ML estimates for materials that may not exist (not simulated directly).

When the CaCrO4·H2O(11-2) surface (space group C2/c) is calculated with ML-r2SCAN+U, the E_vac − E_VBM is 7.31 eV.
When the ScSbO4(102) surface (space group Pbca) is calculated with ML-r2SCAN meta-GGA, the E_vac − E_VBM is 7.29 eV.
When the SnZnF4(111) surface (space group C2/c) is calculated with ML-r2SCAN meta-GGA, the E_vac − E_VBM is 6.41 eV.
We ran ML-r2SCAN meta-GGA on the silicon disulfide(20-1) surface (space group C2/m) and found that its E_vac − E_VBM is 6.61 eV.
When the Ba4LaSc3Ta2Al2O18(-211) surface (space group P-1) is calculated with ML-r2SCAN meta-GGA, the E_vac − E_VBM is 5.55 eV.
We ran ML-r2SCAN meta-GGA on the CsPTeO6(011) surface (space group Imma) and found that its E_vac − E_VBM is 4.74 eV.
When the (210) face of In2O2(WO3) (space group P21/c) is calculated with ML-r2SCAN meta-GGA, the E_vac − E_VBM is 5.63 eV.
We ran ML-r2SCAN meta-GGA on the (01-12) surface of LaInSn3Se5 (space group R3m) and found that its E_vac − E_VBM is 4.45 eV.
We ran ML-r2SCAN+U on the KBa2PaO5(105) surface (space group Immm) and found that its E_vac − E_VBM is 3.81 eV.
When the CuSr2V2O8(101) surface (space group P21/c) is calculated with ML-r2SCAN+U+rVV10, the E_vac − E_VBM is 5.94 eV.
When the (110) surface of Ba2NbVS6 (space group C2/m) is calculated with ML-r2SCAN+rVV10, the E_vac − E_VBM is 4.81 eV.
When the Th3UN6(0001) surface (space group R-3) is calculated with ML-r2SCAN meta-GGA, the E_vac − E_VBM is 3.96 eV.
When the RbTlSiTe3(010) surface (space group C2/m) is calculated with ML-r2SCAN+rVV10, the E_vac − E_VBM is 4.63 eV.
When the Rb2LiPO4(100) surface (space group Cmc21) is calculated with ML-r2SCAN meta-GGA, the E_vac − E_VBM is 4.39 eV.
When the C24H16Cl4Hg2N6(-212) surface (space group P-1) is calculated with ML-r2SCAN+rVV10, the E_vac − E_VBM is 6.53 eV.
We ran ML-r2SCAN+rVV10 on the In2SiSe(110) surface (space group I-42d) and found that its E_vac − E_VBM is 5.15 eV.